Estimates for ideal, clean interfaces

| Compound | Method | Ideal work of separation [J/m2] |
|---|---|---|
| I4/mmm Pt2Si(100) on Cmcm YGe(010) | surrogate r2SCAN+rVV10 | 2.7 |